Output of a DFT surrogate for known or invented materials (not first-principles results)

We ran ML-DFT (r2SCAN) on rhombohedral WZrZn$_{2}$Pd in R3, no. 146 and found that its universal elastic anisotropy index is 0.41. When rhombohedral CoLa$_{2}$GeO$_{6}$ in R3, no. 146 is calculated with ML-r2SCAN+U, the universal elastic anisotropy index is 0.66. We ran ML-r2SCAN+U on monoclinic Mn$_{3}$S$_{2}$F$_{4}$ in P2$_{1}$/c, no. 14 and found that its universal elastic anisotropy index is 0.77. We ran ML-DFT (r2SCAN) on monoclinic Cu$_{5}$Ir in C2/m, no. 12 and found that its universal elastic anisotropy index is 2.25. When YPt5Sn2 in Immm is calculated with ML-DFT (r2SCAN), the universal elastic anisotropy index is 0.76. When monoclinic TaSi in C2/c, no. 15 is calculated with ML-DFT (r2SCAN), the universal elastic anisotropy index is 0.52. We ran ML-DFT (r2SCAN) on trigonal Co$_{12}$Ge$_{9}$Bi$_{2}$Pd$_{5}$ in P$\bar{3}$1m, no. 162 and found that its universal elastic anisotropy index is 1.53. When orthorhombic ordered ScGe$_{1.5}$Si$_{0.5}$ in Imm2, no. 44 is calculated with ML-DFT (r2SCAN), the universal elastic anisotropy index is 0.74. When tetragonal Yb$_{2}$Ni$_{2}$Sn in P4/mbm, no. 127 is calculated with ML-DFT (r2SCAN), the universal elastic anisotropy index is 0.59. We ran ML-DFT (r2SCAN) on tetragonal Ti$_{2}$MnNiAu$_{2}$Al$_{2}$ in P$\bar{4}$m2, no. 115 and found that its universal elastic anisotropy index is 4.0. We ran ML-DFT (r2SCAN) on tetragonal MgZn$_{2}$BeO$_{4}$ in I$\bar{4}$2m, no. 121 and found that its universal elastic anisotropy index is 1.42. We ran ML-DFT (r2SCAN) on orthorhombic La$_{2}$WN$_{3}$ in Immm, no. 71 and found that its universal elastic anisotropy index is 0.36. When CrRh6Pt in P4/mmm is calculated with ML-DFT (r2SCAN), the universal elastic anisotropy index is 0.36. When triclinic DyCuW$_{2}$O$_{8}$ in P$\bar{1}$, no. 2 is calculated with ML-DFT (r2SCAN), the universal elastic anisotropy index is 1.05. When Mg7Ag2Hg2GeO12 in Cmmm is calculated with ML-DFT (r2SCAN), the universal elastic anisotropy index is 1.67. When ZrTi3FeCo2 in Cmmm is calculated with ML-DFT (r2SCAN), the universal elastic anisotropy index is 0.196. We ran ML-DFT (r2SCAN) on hexagonal Ti$_{3}$NiAl$_{3}$Ge$_{2}$ in P$\bar{6}$2m, no. 189 and found that its universal elastic anisotropy index is 0.48. We ran ML-DFT (r2SCAN) on Fe3AlSi5 in Cmm2 and found that its universal elastic anisotropy index is 0.158. We ran ML-DFT (r2SCAN) on triclinic Tl$_{8}$TaO$_{6}$ in P$\bar{1}$, no. 2 and found that its universal elastic anisotropy index is 1.78. We ran ML-DFT (r2SCAN) on CoIr3Cu2B3 in Amm2 and found that its universal elastic anisotropy index is 0.55. We ran ML-DFT (r2SCAN) on triclinic Li$_{3}$CaB$_{5}$O$_{10}$ in P$\bar{1}$, no. 2 and found that its universal elastic anisotropy index is 2.69. When LaNaIn4Al2 in #123 is calculated with ML-DFT (r2SCAN), the universal elastic anisotropy index is 0.51. When TaPaO5 in #15 is calculated with ML-DFT (r2SCAN), the universal elastic anisotropy index is 3.9. We ran ML-DFT (r2SCAN) on tetragonal ScRuAuSi$_{2}$ in I$\bar{4}$m2, no. 119 and found that its universal elastic anisotropy index is 0.32. We ran ML-DFT (r2SCAN) on tetragonal SrY$_{14}$Mg in P4/mmm, no. 123 and found that its universal elastic anisotropy index is 1.66. When tetragonal Zr$_{2}$Ru$_{3}$Ni in P4/mmm, no. 123 is calculated with ML-DFT (r2SCAN), the universal elastic anisotropy index is 0.275. When triclinic Pb$_{5}$FeMo$_{4}$O$_{15}$ in P1, no. 1 is calculated with ML-r2SCAN+U, the universal elastic anisotropy index is 0.75. We ran ML-DFT (r2SCAN) on Cu4SiPt3 in I4/mmm and found that its universal elastic anisotropy index is 1.21. When Nb2NiN in P21/m is calculated with ML-DFT (r2SCAN), the universal elastic anisotropy index is 0.47. When tetragonal ScZrFe$_{2}$Ge$_{2}$N in P$\bar{4}$2m, no. 111 is calculated with ML-DFT (r2SCAN), the universal elastic anisotropy index is 0.54. We ran ML-r2SCAN+rVV10 on trigonal La$_{6}$CaGe$_{2}$Se$_{14}$ in P3, no. 143 and found that its universal elastic anisotropy index is 0.126. We ran ML-DFT (r2SCAN) on rhombohedral BSiCO in R$\bar{3}$m, no. 166 and found that its universal elastic anisotropy index is 5.6.